Nb3.88Ge0.12 | ML-estimated total thermal conductivity | 41.1 W/(m K)
Lu0.05Ta0.95C0.94 | ML-estimated hardness H | 10.0 GPa